{"compound": "orthorhombic ordered In1.5Al0.5Cl3", "space_group": "Cmc21, no. 36", "method": "ML-DD-r2SCANH with spin-orbit coupling", "smallest vertical gap relative to the band gap Eg, both from DD-r2SCANH [eV]": 0.092}
{"compound": "CaNb5Zn7", "space_group": "Imm2", "method": "ML-r²SCAN", "optical dielectric constant (imaginary part, 633 nm)": 21.8}